To the reader: each result here is what a machine-learned model estimates the named functional would give, not a calculation or measurement. Some random noise has been added.

Density functional theory with ML-estimated HSE06 puts the association energy (energy released on pairing, with all species neutral) for an extra Li atom between lattice sites adjacent to substitutional Zr on the Ge site in SiGe at about 1.1 eV.
ML-estimated HSE06 | a monovacancy with one Te and one Mg substituted in its first shell in germanium | cluster binding energy (isolated neutral vacancy and dopants minus the neutral cluster) | 4.3 eV
For the binding energy of the added interstitial for an interstitial Ag atom added to the dopant-decorated vacancy SeV in Ge (remark: all defects neutral), the ML-estimated HSE06 value is about 3.5 eV.
ML-estimated HSE06 | one W atom in place of a host Ge atom immediately neighbouring the As_Ge substitutional defect in SiGe (remark: all defects neutral) | pairwise binding energy | 1.0 eV
The predicted defect binding energy (pair and separate parts all uncharged, positive means bound) for substitutional Na on the Ge site paired with an extra Nb atom between lattice sites at nearest-neighbour distance in germanium, using ML-estimated HSE06, is 2.8 eV.
Turning to Ge containing a single Au interstitial attached to the In3V cluster (remark: all defects neutral), the ML-estimated HSE06 stepwise interstitial binding energy amounts to about 3.3 eV.
ML-estimated HSE06 puts the defect-defect binding energy for the nearest-neighbour configuration of a single Sn atom replacing Si and one Ni atom in an interstitial position in silicon (remark: all defects neutral) at about 0.2 eV.
